Neural-network predictions for materials that may not exist:

Task: estimate the ML-r2SCAN+rVV10 result for In5P3S3 [Pmm2].
Answer: average LTC at 300 K excluding isotope scattering, from r2SCAN Boltzmann transport calculations 6.3 W m⁻¹ K⁻¹

Q: What does ML-DFT (r2SCAN) give for the holmium cadmium sulfide Ho₂CdS₄ [Fd-3m] (at 300 K)?
A: The isotopically pure κ_ph is 5.8 W m⁻¹ K⁻¹.